## copper germanide (Cu5Ge) (Pmmn, no. 59)
ML-r2SCAN results
K0: 151 GPa

## yttrium platinum gallium silicide (Y2Pt3GaSi4) (P-3, no. 147)
ML-r2SCAN results
K0: 147 GPa